{"formula": "a-S-Te-Si (31 at.% Te and 10 at.% Si, balance S)", "xc": "ML-r2SCAN+rVV10", "remark": "a learned potential made the glass", "mean bond length [Å]": 2.338}